Ga3AsS3 (Pc, no. 7), carriers: holes / ML-HSE06 with spin-orbit coupling where it matters, averaged at 300 K, over all directions / average effective mass of holes with the HSE06 hybrid functional 0.81 mₑ